Estimated by a model fitted to DFT

| crystal | symmetry | system | functional | remark | result |
|---|---|---|---|---|---|
| 4H-SiC | P63mc | Zr on Si's site next to interstitial C | ML-estimated DFT-HSE06 | shallow levels aren't counted | (0/−) thermodynamic transition level above the valence band edge 2.22 eV |
| β-Ga2O3 | C2/m | Be on Ga's site next to Ta on Ga's site | ML-predicted DFT-HSE06 | - | pair binding energy for Be_{Ga}^- + Ta_{Ga}^+ ⇌ (Be_{Ga}-Ta_{Ga})^0 (energy released on pairing) 0.59 eV |